Machine-learning estimates, not calculations

ML-estimated r2SCAN+rVV10 run on tantalum monoboride (111)/Ag3Sn(001) finished: work of separation = 2.4 J/m²
ML-estimated r2SCAN+rVV10 run on P4/mmm BaNb4O6(001) on Pm-3m SmRh(111) finished: work of separation = 2.5 J/m²
ML-estimated r2SCAN+rVV10 run on hexagonal molybdenum ditelluride (0001)/cubic hafnium oxide (110) finished: work of separation = 0.4 J/m²
ML-estimated r2SCAN+rVV10 run on lead(001) on a lithium tantalate (10−10) (lithium niobate structure) substrate (remark: this method failed a lab check: a work of adhesion's change between two substrates) finished: work of separation = 0.4 J/m²
ML-estimated r2SCAN+rVV10 run on P63/mmc MoS2(0001) on P-4m2 Si3Ge(110) [diamond structure (100)] finished: work of separation = 0.4 J/m²
ML-estimated r2SCAN+rVV10 run on chromium aluminum carbide (0001)/silver sulfate (001) (remark: this method failed a lab check: work of separation) finished: work of separation = 2.3 J/m²
ML-estimated r2SCAN+rVV10 run on Pd3Sn(110)/sodium telluride (110) (remark: this method failed a lab check: work of separation) finished: work of separation = 1.2 J/m²
ML-estimated r2SCAN+rVV10 run on Ni(111) on Nb2C(01−12) (anti-CdI2 structure) (remark: this method has passed no lab check, and failed one on pairs that react) finished: work of separation = 3.8 J/m²
ML-estimated r2SCAN+rVV10 run on I4/mcm CoSn2(101) on Cmcm Pd3S(001) finished: work of separation = 2.4 J/m²
ML-estimated r2SCAN+rVV10 run on F-43m InP(100) on F-43m LiZnP(110) finished: work of separation = 0.8 J/m²
ML-estimated r2SCAN+rVV10 run on lithium fluoride (100)/lead chlorofluoride (001) finished: work of separation = 0.2 J/m²
ML-estimated r2SCAN+rVV10 run on tantalum disulfide (0001)/Bi4Se3(0001) finished: work of separation = 0.5 J/m²
ML-estimated r2SCAN+rVV10 run on Fm-3m Co2MnSn(100) on Fm-3m NiO(100) (remark: this method failed a lab check: work of separation) finished: work of separation = 2.6 J/m²
ML-estimated r2SCAN+rVV10 run on Ba2Nb5O9(001)/hexagonal cadmium selenide (10-10) (remark: this method failed a lab check: work of separation) finished: work of separation = 0.8 J/m²
ML-estimated r2SCAN+rVV10 run on R-3m PtCoO2(0001) on Pmn21 TaIrTe4(001) finished: work of separation = 2.6 J/m²
ML-estimated r2SCAN+rVV10 run on Fm-3m LaSe(100) on P42/mnm TaO2(100) finished: work of separation = 1.1 J/m²